Estimates, from a fitted model

# ML-estimated formation enthalpy [eV per atom]; ML-estimated atomic volume Ω [Å³]
O3PuSr -3.45 15.48
UCr$_{2}$TeRuO$_{13}$ -1.92 14.83
KPuS -1.41 29.1
Th2Ti -0.10 27.3
U0.82Ti2.18O6 -3.40 11.96
Hf0.8924U0.0276Se -1.30 20.0
Pt$_{5}$U$_{2}$ -0.82 18.20
Rb2U2V4O17 -2.72 16.41
Na2Y2UCl2O6 -3.13 16.35
ThC0.9405N0.0495 -0.67 19.38
Y$_{2.9}$Th$_{0.1}$Fe$_{5}$O$_{12}$ [Ia$\bar{3}$d] -2.60 11.90
Pu$_{5}$As$_{3}$ -1.12 24.2
Th5N3 -1.43 20.5
AmAs -1.46 25.6
KUN$_{3}$ -0.93 16.39